Machine-learning estimates, not calculations

crystal; functional; remark; work of interfacial separation [J/m2]
Ti2N(110) deposited on RbCaF3(100); estimated r²SCAN+rVV10; this method failed a lab check: work of separation; 0.94